Estimated by a model fitted to DFT

With surrogate hybrid DFT (HSE06), we obtain for Be at the Si position adjacent to C at the O position in low quartz (silica) a binding energy (positive if they attract) (Be_Si(0) + C_O(+2) → Be_Si–C_O(+2)) of 7.44 eV. With ML-estimated hybrid DFT (HSE06), we obtain for Ga on N's site next to Sc on Al's site in wurtzite AlN [P63mc] a binding energy (positive if they attract) (Fermi level at the valence band's top) of 0.53 eV.